MoIr5Ga4 (space group P4/mmm) by ML-r²SCAN -> interband ε2 (5 eV) 9
Ga7La2 (space group P-3m1) by ML-r²SCAN -> interband ε2 (5 eV) 6.7